formula  symmetry  system  functional  result
Mg3ZnO4  Pmn21  -  ML-DFT-r2SCAN  lattice contribution to the thermal conductivity at 300 K (directional average, single isotope per element, r2SCAN + BTE) 35 W m-1 K-1
Rb3Mg3U3Cu5S13  P-1, triclinic  temperature: 300 K  ML-DFT-r2SCAN  isotope-pure lattice thermal conductivity (LTC) 1.16 W m-1 K-1
Ag3PS4  Ima2  -  ML-DFT-r2SCAN  lattice contribution to the thermal conductivity at 300 K (directional average, single isotope per element, r2SCAN + BTE) 0.39 W m-1 K-1
BaSrNbGaO6  P-1  at 300 K  ML-DFT-r2SCAN  isotope-pure lattice thermal conductivity (LTC) 3.6 W m-1 K-1